Surrogate-model predictions

Formula & System & Functional & Pairing energy (positive = bound) for (Fe_Al–Sn_Al)^{+} formed from Fe_Al^{0} + Sn_Al^{+} [eV] \\
\hline
wurtzite aluminum nitride & complex of a Sn substitutional on Al and a Fe substitutional on Al & ML-HSE & 0.01 \\